# Predictions of a model fitted to DFT for real and hypothetical materials (not calculations)

ML-HSE06 predicts that As1 Au1 O3 in Pnna, no. 52 has a predicted band gap E<sub>g</sub> of 2.08 eV.